Surrogate-model predictions

crystal	case	functional	remark	CBM-referenced depth of ε(-3/-4) [eV]
ferroelectric orthorhombic HfO2	S on O's site next to Ta on Hf's site	estimated HSE06	shallow levels aren't counted	0.57